These calculated values have been blurred a little, so none is exact.

Approximate DFT-r2SCAN puts the solute-vacancy binding energy (positive if they attract) for W-vacancy-assisted migration of W-site Cu in W (Im-3m, #229, bcc) at about 0.2 eV.
We consider Mo-vacancy-assisted migration of Mo-site Ni in Mo (Im-3m, #229, bcc), for which the approximate DFT-r2SCAN solute-vacancy binding energy (positive if they attract) is 0.17 eV.
As for Au-vacancy-assisted migration of Au-site Pt in Au (Fm-3m, #225, fcc), the solute-vacancy binding energy (positive if they attract) with approximate DFT-r2SCAN comes out at about -0.03 eV.
Q: What is the approximate DFT-r2SCAN solute-vacancy binding energy (positive if they attract) for Rh-vacancy-assisted migration of Rh-site Sn in Rh (Fm-3m, #225, fcc)? A: about 0.29 eV.
Entry for Ru-vacancy-assisted migration of Ru-site W in Ru (P6_3/mmc, #194, hcp): approximate DFT-r2SCAN solute-vacancy binding energy (positive if they attract) = about 0.0 eV.
The solute-vacancy binding energy (positive if they attract) that approximate DFT-r2SCAN assigns to Zn migration by the vacancy mechanism in W (Im-3m, bcc, on W's site, paired with a vacancy of W) is about 0.31 eV.
For the solute-vacancy binding energy (positive if they attract) for Ni-vacancy-assisted migration of Ni-site Ti in Ni (Fm-3m, #225, fcc), the approximate DFT-r2SCAN value is 0.06 eV.
The solute-vacancy binding energy (positive if they attract) that approximate DFT-r2SCAN assigns to W-vacancy-assisted migration of W-site vanadium in W (Im-3m, #229, bcc) is -0.06 eV.
Going by approximate DFT-r2SCAN, the solute-vacancy binding energy (positive if they attract) for Ru-vacancy-assisted migration of Ru-site Mo in Ru (P6_3/mmc, #194, hcp) should be about 0.07 eV.
Based on approximate DFT-r2SCAN, the solute-vacancy binding energy (positive if they attract) for Al migration by the vacancy mechanism in Ir (Fm-3m, fcc, on Ir's site, paired with a vacancy of Ir) is estimated at -0.09 eV.
Using approximate DFT-r2SCAN, we find that the solute-vacancy binding energy (positive if they attract) for Re migration by the vacancy mechanism in Ti (P63/mmc, hcp, on Ti's site, paired with a vacancy of Ti) is about 0.3 eV.
We consider Ta-vacancy-assisted migration of Ta-site Ti in Ta (Im-3m, #229, bcc), for which the approximate DFT-r2SCAN solute-vacancy binding energy (positive if they attract) is 0.22 eV.
